Predictions of a model fitted to DFT:

[ML-DFT (r2SCAN)] Sn3Te4 [I-43m]: intrinsic resistivity at 300 K = 116 μΩ·cm
[ML-DFT (r2SCAN)] GaCu2Ge [Cmcm]: intrinsic resistivity at 300 K = 11.7 μΩ·cm
[ML-DFT (r2SCAN)] Zr6SiN4 [Cmcm]: intrinsic resistivity at 300 K = 70 μΩ·cm
[ML-DFT (r2SCAN)] La8As3S4 [C2/m]: intrinsic resistivity at 300 K = 49 μΩ·cm
[ML-DFT (r2SCAN)] Ti2CaN3 [P-3m1]: intrinsic resistivity at 300 K = 68 μΩ·cm
[ML-DFT (r2SCAN)] Rh4Ir6Ga5Mg6Hf3 [Cmcm]: intrinsic resistivity at 300 K = 24.8 μΩ·cm
[ML-PBEsol + spin-orbit coupling] SnAg3 [Pmmn]: intrinsic resistivity at 300 K = 9.1 μΩ·cm
[ML-DFT-PBEsol] Cu2Sc [P6/mmm]: intrinsic resistivity at 300 K = 14.3 μΩ·cm
[ML-DFT-PBEsol] NbTa2C2 [C2/c]: intrinsic resistivity at 300 K = 23.8 μΩ·cm
[ML-DFT (r2SCAN)] Ti3MgN [Pm-3m]: intrinsic resistivity at 300 K = 41.7 μΩ·cm
[ML-DFT (r2SCAN)] InAuAg2Sr [Imm2]: intrinsic resistivity at 300 K = 16.7 μΩ·cm
[ML-DFT (r2SCAN)] Cu3SiSe4 [I-42m]: intrinsic resistivity at 300 K = 45.7 μΩ·cm